Values estimated by a neural network for real and hypothetical materials

| compound | symmetry | system | theory | remark | result |
|---|---|---|---|---|---|
| crystalline W3MoC4/a-Al2O3 interface, interfacial oxygen 7 nm⁻² | - | - | ML-r2SCAN | a learned potential made the glass | unrelaxed work of separation 1.74 J/m^2 |
| B2O4Sn | R-3 | (0001) surface, from the bulk band edges | ML-r2SCAN | - | valence band maximum below the vacuum level 5.33 eV |
| Tl4USe5 | P-31m | (0001) surface, from the bulk band edges | ML-r2SCAN+rVV10 | - | valence band maximum below the vacuum level 4.36 eV |
| interface between Ga(010) and Ti-ended CaTiO3(010) | - | - | ML-r2SCAN+rVV10 with HSE06 band edges | - | electron Schottky barrier 0.35 eV |
| Y3Au2/AlGaSb2(001) interface | - | - | ML-r2SCAN with HSE06 band edges | this method failed a lab check | electron Schottky barrier 0.21 eV |
| ordered AgGa0.875Al0.125TeSe | P1 | - | ML-HSEsol | - | predicted electronic band gap 1.39 eV |
| GeK3PSe7 | Cm | - | ML-r2SCAN+rVV10 | - | formation enthalpy -0.79 eV per atom |
| interface between Cu(111) and PbO(001) | - | - | ML-r2SCAN+rVV10 with HSE06 band edges | - | electron Schottky barrier 0.68 eV |
| CaGaIn5Pt3 | P-3m1 | - | ML-HSE06 | - | predicted electronic band gap 0.00 eV |
| B2Se4Sn | Cccm | - | ML-r2SCAN | - | average electron effective mass 0.48 m0 |
| lead selenide (PbSe) | Fm-3m | Li_Pb | ML-HSE06 | further charges may be stable | (-1/0) acceptor level above the valence band 0.00 eV |
| Ta2Si/AlN(0001) interface | - | - | ML-r2SCAN with HSE06 band edges | this method failed a lab check | electron Schottky barrier 2.25 eV |
| Pnma SrSnO3(010)/Fm-3m HfO2(111) | - | - | ML-r2SCAN+rVV10 | this method failed a lab check | work of separation 1.66 J/m^2 |
| Pnma GdScO3(110)/Cmc2_1 Ge2ON2(110) | - | - | ML-r2SCAN+rVV10 | this method failed a lab check | work of separation 2.23 J/m^2 |
| N8Ti4Y3 | P6_3/mmc | (10-10) surface | ML-r2SCAN | - | E_surf 1.47 J/m^2 |
| Ru4CaAl2 | I4/mmm | - | ML-r2SCAN | - | B_0 157 GPa |